Estimates, from a fitted model

Columns: ML-estimated band-gap energy [electronvolts]; ML-estimated hardness [gigapascals]; ML-estimated melting point [kelvin]; ML-estimated average atomic volume [Å^3]
ZnHoRbTe3 | 1.75 1.41 1369 34
HgSiSb2 | 0.31 2.79 719 29
Sr2B5S3I7O27 | 3.75 3.66 810 15.8
Tl2In2Te0.2Se0.8S3 | 2.19 0.95 991 26
Al2Sm4O9 | 5.68 8.0 2308 14.4
Ti2Na2Se2O9 | 3.38 3.30 1051 13.5
CeSbO4 | 3.03 8.0 1934 13.9
Nb2O26P4Pb8W | 3.35 3.41 1296 14.6
Li2MnSe2O6 | 4.10 2.53 940 12.8
K0.68Cs1.32LiInCl6 | 4.89 0.97 824 28
MnNa5O6 | 1.63 2.90 1014 12.3
CdTe0.85S0.15 | 1.44 0.81 1304 32
Na0.5GePb1.75Se0.1S3.9 | 2.02 1.34 1013 25
Ge0.99Mo0.01Te | 0.65 1.13 900 27
CsAu0.8Cu0.2I3 | 1.05 0.76 740 41
Ba1.01AgSb0.97O0.03 | 0.74 2.21 1328 31
PtSSe | 0.85 2.09 1238 19.3
Ho0.94Tl0.06KS4 | 2.39 2.21 1179 24
AgErSrS3 | 2.70 2.27 1576 23
InY3S6 [Cmc2_1, no. 36] | 2.47 3.50 1614 23
CsCr4YO14 | 2.04 3.39 873 16.8
In0.3Ga0.7As0.66P0.34 | 1.52 5.9 1268 23
Ce2RbBr7 [Pnma, no. 62] | 3.55 0.78 949 34
K1.96Rb0.04ReH9 [P-62m, no. 189] | 5.72 1.05 619 12.3
BiSeBr0.9Cl0.1 | 1.50 0.73 773 29
Ga0.19Al0.81P | 2.45 7.4 2089 20
Sr3Te2.02S0.98 | 3.58 1.75 2083 33
Cs2TiBr5.96I0.04 | 1.68 0.93 874 34
ZnSiBN3 | 4.88 19.4 1752 9.4
KDyTe2 | 2.28 1.24 1588 35
BiVS2O8 | 2.27 3.78 971 13.0
Mn0.92Zn0.08Te9 | 0.72 0.83 705 32